Rough figures, taken from calculations and perturbed at random

Within approximate HSE06, an extra, interstitial nitrogen atom paired with an extra, interstitial nitrogen atom in baddeleyite-type HfO2 (remark: N_i–N_i(+6) may not be converged) is found to have a ε(+6/+4) above the valence band maximum of 0.76 eV.